| Formula | Symmetry | Theory | Hole mass (along c) [m_e] |
|---|---|---|---|
| Mg14CdCrO16 | Pmmm | ML-r2SCAN+U | 4.4 |